Output of a DFT surrogate for real and hypothetical materials (not calculations):

GaSb/In0.25Ga0.75As0.625Sb0.375 heterojunction, strained to Zn0.25Cd0.75Se (001) | ML-HSE06 with spin–orbit coupling (remark: this method failed a lab check) | conduction band step from GaSb to In0.25Ga0.75As0.625Sb0.375 -0.62 eV
In0.5625Al0.1875Ga0.25As/In0.625Ga0.375As on In0.9375Al0.0625P(001) | ML-HSE06 with spin–orbit coupling (remark: this method failed a lab check) | conduction band step from In0.5625Al0.1875Ga0.25As to In0.625Ga0.375As -0.24 eV
GaAs0.25Sb0.75/Al0.9375Ga0.0625As0.0625Sb0.9375 heterojunction, strained to GaSb (001) | ML-HSE06 with spin–orbit coupling (remark: this method failed a lab check) | conduction band step from GaAs0.25Sb0.75 to Al0.9375Ga0.0625As0.0625Sb0.9375 0.73 eV
In0.125Al0.875Sb/Al0.9375Ga0.0625As0.3125Sb0.6875 heterojunction, strained to InP (001) | ML-HSE06 with spin–orbit coupling (remark: this method failed a lab check) | conduction band step from In0.125Al0.875Sb to Al0.9375Ga0.0625As0.3125Sb0.6875 0.06 eV
Zn0.5Cd0.5Se/In0.25Al0.75As on ZnS0.25Te0.75(110) | ML-HSE06 with spin–orbit coupling (remark: this method failed a lab check) | conduction band step from Zn0.5Cd0.5Se to In0.25Al0.75As 0.66 eV
In0.9375Ga0.0625As/In0.5625Al0.4375As0.9375P0.0625 on ZnTe(001) | ML-HSE06 with spin–orbit coupling (remark: this method failed a lab check) | conduction band step from In0.9375Ga0.0625As to In0.5625Al0.4375As0.9375P0.0625 0.59 eV
In0.8125Ga0.1875As/In0.375Ga0.625As heterojunction, strained to In0.625Ga0.375As (001) | ML-HSE06 with spin–orbit coupling (remark: this method failed a lab check) | conduction band step from In0.8125Ga0.1875As to In0.375Ga0.625As 0.13 eV
In0.5Ga0.5P/In0.1875Ga0.8125As heterojunction, strained to AlP (001) | ML-HSE06 with spin–orbit coupling (remark: this method failed a lab check) | conduction band step from In0.5Ga0.5P to In0.1875Ga0.8125As -0.21 eV
In0.5Ga0.5As/In0.5Al0.5As0.5P0.5 on Al0.9375Ga0.0625P(110) | ML-HSE06 with spin–orbit coupling (remark: this method failed a lab check) | conduction band step from In0.5Ga0.5As to In0.5Al0.5As0.5P0.5 0.18 eV
Zn0.3125Cd0.6875Se/Cd0.25Mg0.75Se heterojunction, strained to InP (001) | ML-HSE06 with spin–orbit coupling (remark: this method failed a lab check) | conduction band step from Zn0.3125Cd0.6875Se to Cd0.25Mg0.75Se 0.70 eV
Ge/Si0.15625Ge0.84375 heterojunction, strained to Sn (110) | ML-HSE06 with spin–orbit coupling (remark: this method failed a lab check) | conduction band step from Ge to Si0.15625Ge0.84375 0.06 eV
AlAs0.75P0.25/Al0.75Ga0.25As0.625P0.375 heterojunction, strained to GaAs0.875P0.125 (001) | ML-HSE06 with spin–orbit coupling (remark: this method failed a lab check) | conduction band step from AlAs0.75P0.25 to Al0.75Ga0.25As0.625P0.375 0.09 eV